Surrogate-model predictions

ML-predicted r²SCAN+rVV10 gives Er(101̄0) on a ScGe(001) substrate a W_sep of 2.34 J/m^2.